Learned estimates of DFT results for materials that may not exist.

Hf5Co2 (C2/c) | ML-r²SCAN | predicted band gap Eg 0.0 eV
Be2Zn2TeSe3 (P222_1) | ML-r2SCAN and r2SCAN+rVV10 | low-frequency dielectric constant 9
crystalline TiN deposited on a-HfSiO4 | ML-r²SCAN (remark: a learned potential made the glass; this method failed a lab check) | effective workfunction Φ_eff 3.9 eV
InOBr (2L) | ML-r2SCAN+rVV10 (remark: this method failed a lab check) | interfacial work of separation 0.21 J m-2
YCuS2(100) covered by Ag3Sn(100) | ML-r2SCAN+rVV10 with HSE06 band edges (remark: this method failed a lab check) | n-type SBH 0.9 eV
Zn3Ag8Sb2Pt9Au10 (P4/mmm) | ML-r²SCAN (remark: without LO-TO splitting) | highest Γ-point phonon frequency 203 cm-1
Hf3Al deposited on a-ZrO2, interfacial oxygen 4.5 nm⁻² | ML-r²SCAN (remark: a learned potential made the glass; this method failed a lab check) | effective workfunction Φ_eff 3.6 eV
UAl5Tl2S11 (P2_1/c), temperature: 300 | ML-r²SCAN | κL (avg., isotopically pure, 300 K, r2SCAN-BTE) 0.5 W m-1 K-1